Machine-learning estimates for real and hypothetical materials (not calculations)

Within ML-HSE06, Ba3Nb4Sb2As4PdRu4 in P-1 is found to have a predicted energy band gap of 0.0 eV. Within ML-r2SCAN+rVV10 on a learned potential's paths, interstitial Rb diffusion in RbGaSe2 in I-42d (ion charge: 1, path: the easiest) is found to have a migration energy of 0.1 eV. the junction between In0.4375Ga0.5625As0.6875P0.3125 and GaAs (substrate: GaAs(110)) was studied in ML-HSE06 + spin-orbit coupling (remark: this method failed a lab check), where its VBO (In0.4375Ga0.5625As0.6875P0.3125 − GaAs) equals 0.0 eV. Within ML-r2SCAN, Au and Bi on each other's sites in RhAuBi6 in C2/m (charge: 0) is found to have a site-exchange energy for two neighboring atoms of 1.3 eV. A Cl atom occupying an O lattice site (Cl_O) in LuPaO4 in I41/a was studied in ML-r2SCAN with HSE06 band edges (remark: further charges may be stable), where its E(+/0) - E_VBM equals 3.8 eV. Within ML-r2SCAN, SrSnRuO5 in C2/c (at 300 K) is found to have a lattice thermal conductivity κ_pure of isotopically pure material of 5 W m⁻¹ K⁻¹. MgHf(AsO4)2 in C2/m was studied in ML-r2SCAN, where its shear elastic modulus equals 52 GPa. Within an ML model of the study of adsorption in HSE06 (starting from r2SCAN's structures), Cu2FePb3(110) surface in Cmmm is found to have an adsorption energy E_ads of NH3 calculated with the HSE06 hybrid functional of -0.5 eV. bilayer ZrTe was studied in ML-r2SCAN+rVV10 (remark: this method failed a lab check), where its interfacial work of separation equals 0.49 J/m2. Ta2GaSe in Cmcm was studied in ML-HSE06, where its predicted energy band gap equals 0.0 eV. Within ML-r2SCAN with HSE06 band edges, Sn on Sb's site in Sb2O3 in Pccn (remark: further charges may be stable) is found to have an E(0/-) - E_VBM of 0.9 eV. NaFeSe2 in P1 was studied in ML-r2SCAN, where its ε∞ (r2SCAN) equals 6.7.